crystal & space group & system & theory & remark & result \\
\hline
Li(110) on SnO(001) (litharge structure) & - & - & ML-r2SCAN+rVV10 with HSE06 band edges & - & Schottky barrier Φ$_{n}$ -0.49 eV \\
Mg$_{2}$GeSiN$_{4}$ & Pmn2$_{1}$, #31 & O$_{\mathrm{i}}$ defect & an ML model of the study of a defect (r2SCAN, against HSE06's band edges) & further charges may be stable & ΔH$_{f}$ of the defect at E$_{F}$ = E$_{VBM}$ + E$_{g}$/2 in its most favorable growth limit 4.53 eV \\
Bi-II & - & Cu at infinite dilution & ML-r2SCAN+rVV10 & - & enthalpy of solution from the pure element 1.14 eV \\
amorphous (La$_{2}$O$_{3}$)$_{0.459}$(SiO$_{2}$)$_{0.496}$(Sc$_{2}$O$_{3}$)$_{0.045}$ & - & - & an ML model of a learned potential & - & mass density ρ$_{m}$ 5.10 g/cc \\
Al$_{5}$C$_{3}$N & P6$_{3}$/mmc, #194 & H$_{\mathrm{i}}$ defect & an ML model of the study of a defect (r2SCAN, against HSE06's band edges) & further charges may be stable & ΔH$_{f}$ of the defect at E$_{F}$ = E$_{VBM}$ + E$_{g}$/2 in its most favorable growth limit 1.18 eV \\
AgZnAlO$_{3}$ & P3, #143 & - & ML-r2SCAN & - & elastic shear modulus 32.0 GPa \\
ZnCdSe$_{2}$ & Pmc2$_{1}$, #26 & F$_{\mathrm{Se}}$ defect, in the growth that favours it most & ML-r2SCAN+rVV10 with HSE06 band edges & further charges may be stable & formation energy (E$_{F}$ = E$_{g}$/2) 0.87 eV \\
V$_{3}$PdAu$_{2}$ & C2/m, #12 & Au vacancy hopping, path: the easiest & ML-r2SCAN on a learned potential's paths & - & activation barrier for hopping 0.82 eV \\
Al0.6875Ga0.3125As/Si0.78125Ge0.21875 on Al0.3125Ga0.6875As(001) & - & - & ML-HSE06 + spin-orbit coupling & this method failed a lab check & barrier height for holes going from the first layer to the second layer -0.43 eV \\
K2Se3 & Cmc21 & - & ML-r2SCAN+rVV10 & - & bulk modulus K 20.4 GPa \\
Fm-3m Pd(111) on Cmcm ZrSi2(001), fit 3 & - & - & ML-r2SCAN+rVV10 & this method failed a lab check & work of separation per unit area 4.38 J/m² \\
SrYPt6B4 & P-31c & - & ML-r2SCAN & - & free-carrier plasma frequency 3.53 eV \\
bilayer HfNCl & - & - & ML-r2SCAN+rVV10 & this method failed a lab check & separation energy per unit area 0.251 J/m² \\
interface of Al$_{0.5625}$Ga$_{0.4375}$As$_{0.9375}$P$_{0.0625}$ with Al$_{0.5}$Ga$_{0.5}$As (substrate: GaAs(001)) & - & - & ML-HSE06 + spin-orbit coupling & this method failed a lab check & barrier height for holes going from the first layer to the second layer -0.06 eV \\
MgGaON & Pca21 & (100) surface, from the bulk band edges & ML-r2SCAN & - & ionization energy 5.64 eV \\
Mg$_{4}$Be$_{3}$As$_{2}$O$_{12}$ & R3c, #161 & V$_{\mathrm{As}}$ defect, in the growth that favours it most & ML-r2SCAN with HSE06 band edges & further charges may be stable & formation energy (E$_{F}$ = E$_{g}$/2) 7.48 eV \\
Ag$_{4}$Zn$_{8}$Al & Pmm2, #25 & (015) surface plane & ML-r2SCAN & - & γ$_{surf}$ 0.86 J/m² \\
monolayer GaSe on TiSe2 & - & - & ML-r2SCAN+rVV10 with HSE06 band edges & this method failed a lab check & Schottky barrier Φ$_{n}$ 2.05 eV \\
Ca$_{2}$ZrO$_{3}$ & P4/mmm, #123 & - & ML-r2SCAN & - & formation energy -3.00 eV/atom \\
trigonal GeO$_{2}$ (01-11)/tetragonal ZrO$_{2}$ (001) heterostructure & - & - & ML-r2SCAN+rVV10 with HSE06 band edges & - & barrier height for holes going from the film to the substrate -0.38 eV \\
Ta$_{16}$Cr$_{3}$InSe$_{32}$ & P6$_{3}$/mmc, #194 & (0001) surface plane & ML-r2SCAN & - & ΔE_Cl* (r2SCAN) -1.37 eV \\
SrSeO3 & Pnma & Sr migration by the interstitial mechanism, charge: 2, path: the easiest & ML-HSE06 on a learned potential's paths & - & activation barrier for hopping 0.46 eV \\
AlAs (001) with a Pt$_{2}$Sn$_{3}$ overlayer & - & - & ML-r2SCAN & - & specific interfacial energy 0.74 J/m² \\
(Ge,Y)O$_{x}$-inserted amorphous SiO$_{2}$/HfO$_{2}$ (inserted cations: 50% Ge, 50% Y) & - & - & ML-r2SCAN & a learned potential made the glass; this method failed a lab check; the HfO2 is largely crystalline & threshold voltage shift -0.190 V \\
AgGa$_{5}$S$_{8}$ & P-4, #81 & - & ML-r2SCAN and r2SCAN+rVV10 & - & optical dielectric constant 5.76 \\
ZnCdP4S3 & P-1 & Ni on Zn's site & ML-r2SCAN with HSE06 band edges & further charges may be stable & acceptor ionization energy (-1/0) 1.54 eV \\
interface of ZnS$_{0.125}$Se$_{0.875}$ with AlAs$_{0.1875}$P$_{0.625}$Sb$_{0.1875}$ (substrate: GaAs(110)) & - & - & ML-HSE06 + spin-orbit coupling & this method failed a lab check & barrier height for electrons going from the first layer to the second layer 0.00 eV \\
amorphous Ge$_{32}$Si$_{13}$Se$_{55}$ & - & - & ML-r2SCAN+D3 & a learned potential made the glass & energy of formation per atom -0.21 eV/atom \\
AgMg2AlTe4 & Pmn21 & (110) surface, from the bulk band edges & ML-HSE06 & - & ionization energy 5.99 eV \\
amorphous Co$_{38}$Fe$_{34}$B$_{28}$ & - & - & ML-r2SCAN & a learned potential made the glass & material density 7.68 g/cc \\
Pt$_{3}$Al & Pm-3m, #221 & (111) surface plane & ML-RPBE & - & E$_{ads}$(H) from RPBE -0.46 eV \\
PdHfTe2 & Pmna & (210) surface & ML-r2SCAN+rVV10 & - & work function Φ 4.68 eV \\